formula  functional  remark  tensile modulus [GPa]
amorphous Si48Ta40Nb12 oxide  ML-r2SCAN+rVV10  a learned potential made the glass  71
Si84N7B9 glass (ρ = 2.330 g/cm³)  ML-r2SCAN+rVV10  a learned potential made the glass  122
amorphous Si74N26 at 2.607 g/cm³  ML-r2SCAN+rVV10  a learned potential made the glass  153
amorphous Te78Ge12Nb7Al3 oxide  ML-r2SCAN+rVV10  a learned potential made the glass  49.8
84.4HfO2–8.1Bi2O3–7.5Al2O3 glass (mol%)  ML-r2SCAN+rVV10  a learned potential made the glass  131
Si0.6Ta0.4O1.711N0.326 glass  ML-r2SCAN+rVV10  a learned potential made the glass  88
amorphous Hf57Si23Al12Lu8 oxide  ML-r2SCAN+rVV10  a learned potential made the glass  123
Fe64B18Zr18 glass  ML-r²SCAN  a learned potential made the glass; the modulus is about 15% above a fully relaxed glass's  140
amorphous Cu81Bi19 oxide  ML-r2SCAN+rVV10  a learned potential made the glass  60
Si0.65Hf0.35O0.511N0.992 glass  ML-r2SCAN+rVV10  a learned potential made the glass  169
amorphous Zr94Si6 oxide  ML-r2SCAN+rVV10  a learned potential made the glass  137
70Ta2O5–30Y2O3 glass (mol%)  ML-r2SCAN+rVV10  a learned potential made the glass  98
Ge16Nb84 glass  ML-r2SCAN+rVV10  a learned potential made the glass  128
Cu54Fe37B9 glass  ML-r²SCAN  a learned potential made the glass; the modulus is about 15% above a fully relaxed glass's  112
W73Cu16Hf11 glass  ML-r²SCAN  a learned potential made the glass; the modulus is about 15% above a fully relaxed glass's  179
63.5PbO–32.3ZnO–4.2Bi2O3 glass (mol%)  ML-r2SCAN+rVV10  a learned potential made the glass  36.8
Si0.84Mg0.16O1.079N0.508 glass  ML-r2SCAN+rVV10  a learned potential made the glass  124
64.9ZrO2–22.7GeO2–9.3ZnO–3.1Al2O3 glass (mol%)  ML-r2SCAN+rVV10  a learned potential made the glass  121
Co81B13W6 glass  ML-r²SCAN  a learned potential made the glass; the modulus is about 15% above a fully relaxed glass's  174
amorphous Fe78B17Co5  ML-r²SCAN  a learned potential made the glass; the modulus is about 15% above a fully relaxed glass's  169
amorphous Si53Zn36In11 oxide  ML-r2SCAN+rVV10  a learned potential made the glass  75
Ga20Si7Te73 glass  ML-r2SCAN+rVV10  a learned potential made the glass  21.8
58HfO2–29ZrO2–13SiO2 glass (mol%)  ML-r2SCAN+rVV10  a learned potential made the glass  135
62.1ZnO–22.1Ga2O3–15.9In2O3 glass (mol%)  ML-r2SCAN+rVV10  a learned potential made the glass  100
amorphous Al77Ta23 oxide  ML-r2SCAN+rVV10  a learned potential made the glass  142
amorphous Si57Ca36B7 oxynitride with 59% N  ML-r2SCAN+rVV10  a learned potential made the glass  115
56.2MgO–24.9GeO2–8.1In2O3–10.8HfO2 glass (mol%)  ML-r2SCAN+rVV10  a learned potential made the glass  116
La0.42Hf0.32W0.26O0.82N0.82 glass  ML-r2SCAN+rVV10  a learned potential made the glass  97
Co69B21Mo10 glass  ML-r²SCAN  a learned potential made the glass; the modulus is about 15% above a fully relaxed glass's  188
amorphous Si88Mo12 oxide  ML-r2SCAN+rVV10  a learned potential made the glass  62
Co58Zr34P8 glass  ML-r²SCAN  a learned potential made the glass; the modulus is about 15% above a fully relaxed glass's  124
amorphous Fe75B4Si13P8  ML-r²SCAN  a learned potential made the glass; the modulus is about 15% above a fully relaxed glass's  155